ML estimates for materials that may not exist:

[ML-DFT-r2SCAN] rhombohedral CPONCl2 in R32: mean linear thermal expansion at 300 K = 26 ppm/K
[ML-DFT-r2SCAN] cubic ZrRu4I12 in Im-3: mean linear thermal expansion at 300 K = 19 ppm/K
[ML-r2SCAN, quasi-harmonic to first order] Mn3RhO in Cmcm: mean linear thermal expansion at 300 K by r2SCAN = 13 10⁻⁶/K
[ML-r2SCAN, quasi-harmonic to first order] Hf2V3Co in R-3m: mean linear thermal expansion at 300 K by r2SCAN = 7 10⁻⁶/K
[ML-r2SCAN, quasi-harmonic to first order] Zn2SeS in P-4m2: mean linear thermal expansion at 300 K by r2SCAN = 8 10⁻⁶/K
[ML-DFT-r2SCAN] trigonal CaAl2Si2 in P-3m1: mean linear thermal expansion at 300 K = 11 ppm/K
[ML-r2SCAN, quasi-harmonic to first order] orthorhombic Hf2Ga2CoCuPt in Cmmm: mean linear thermal expansion at 300 K by r2SCAN = 10 10⁻⁶/K
[ML-r2SCAN+rVV10, quasi-harmonic to first order] ScInTe3 in Cmc21: mean linear thermal expansion at 300 K by r2SCAN = 11 10⁻⁶/K
[ML-DFT-r2SCAN] orthorhombic PdTaP in Pmma: mean linear thermal expansion at 300 K = 8 ppm/K
[ML-r2SCAN, quasi-harmonic to first order] Zr2GeSn3 in Pmma: mean linear thermal expansion at 300 K by r2SCAN = 12 10⁻⁶/K
[ML-r2SCAN+rVV10, quasi-harmonic to first order] orthorhombic Cs2Ba2SrO4 in Imm2: mean linear thermal expansion at 300 K by r2SCAN = 14 10⁻⁶/K
[ML-r2SCAN, quasi-harmonic to first order] cubic Zr4BN3 in Pm-3m: mean linear thermal expansion at 300 K by r2SCAN = 7 10⁻⁶/K
[ML-DFT-r2SCAN] TiZnGa2Ni4 in P2/m: mean linear thermal expansion at 300 K = 14 ppm/K
[ML-r2SCAN, quasi-harmonic to first order] orthorhombic CaYAlO4 in Pnma: mean linear thermal expansion at 300 K by r2SCAN = 6 10⁻⁶/K
[ML-r2SCAN, quasi-harmonic to first order] monoclinic BaNiGe6Ir7Rh2 in C2/c: mean linear thermal expansion at 300 K by r2SCAN = 8 10⁻⁶/K
[ML-DFT-r2SCAN] orthorhombic BaIn in Cmcm: mean linear thermal expansion at 300 K = 18 ppm/K
[ML-DFT-r2SCAN] monoclinic LiMnGaS3 in Cm: mean linear thermal expansion at 300 K = 7 ppm/K
[ML-r2SCAN+rVV10, quasi-harmonic to first order] monoclinic WTe2 in C2/m: mean linear thermal expansion at 300 K by r2SCAN = 11 10⁻⁶/K
[ML-r2SCAN, quasi-harmonic to first order] rhombohedral AcAlF6 in R-3m: mean linear thermal expansion at 300 K by r2SCAN = 14 10⁻⁶/K
[ML-r2SCAN+rVV10, quasi-harmonic to first order] Li26AgSr9 in P63/mcm: mean linear thermal expansion at 300 K by r2SCAN = 26 10⁻⁶/K
[ML-DFT-r2SCAN] Y2SiS5 in P21/c: mean linear thermal expansion at 300 K = 11 ppm/K
[ML-r2SCAN, quasi-harmonic to first order] cubic Ca2RuH6 in Fm-3m: mean linear thermal expansion at 300 K by r2SCAN = 17 10⁻⁶/K
[ML-r2SCAN, quasi-harmonic to first order] rhombohedral VCo2Ir in R-3m: mean linear thermal expansion at 300 K by r2SCAN = 9 10⁻⁶/K
[ML-DFT-r2SCAN] Ag2Al2Se3S in C2: mean linear thermal expansion at 300 K = 6 ppm/K
[ML-r2SCAN, quasi-harmonic to first order] monoclinic Ba2In4Ga4Te7O7 in P2_1/c: mean linear thermal expansion at 300 K by r2SCAN = 10 10⁻⁶/K
[ML-DFT-r2SCAN] tetragonal Y2NbVO8 in I-4: mean linear thermal expansion at 300 K = 9 ppm/K
[ML-r2SCAN, quasi-harmonic to first order] monoclinic La17Al14GaSi23 in C2/m: mean linear thermal expansion at 300 K by r2SCAN = 11 10⁻⁶/K
[ML-r2SCAN, quasi-harmonic to first order] hexagonal ZrC in P-6m2: mean linear thermal expansion at 300 K by r2SCAN = 6 10⁻⁶/K
[ML-r2SCAN, quasi-harmonic to first order] tetragonal Ta4N in I4/mmm: mean linear thermal expansion at 300 K by r2SCAN = 6 10⁻⁶/K
[ML-DFT-r2SCAN] orthorhombic KClO2 in Cmcm: mean linear thermal expansion at 300 K = 34 ppm/K
[ML-r2SCAN, quasi-harmonic to first order] orthorhombic BaCO3 in Pnma: mean linear thermal expansion at 300 K by r2SCAN = 18 10⁻⁶/K
[ML-DFT-r2SCAN] BeS in Fm-3m: mean linear thermal expansion at 300 K = 15 ppm/K